In0.75Al0.25As0.375Sb0.625/InSb on In0.75Ga0.25Sb(110); ML-HSE06+SOC (remark: this method failed a lab check); conduction band offset E_c(second layer) − E_c(first layer): 0.30 eV
HfZn2 on InGaP2(110); ML-DFT (r2SCAN); γ_int: 0.22 J/m²
La-Mg-Cu compound LaMgCu (I4/mmm, tetragonal); ML-DFT (r2SCAN); estimated VBM–CBM gap: 0.00 eV
tetragonal AgGaSe2(103)/corundum-type Mg4Nb2O9(0001) interface; ML-r2SCAN+rVV10 with HSE06 band edges; valence band offset E_v(film) − E_v(substrate): 1.80 eV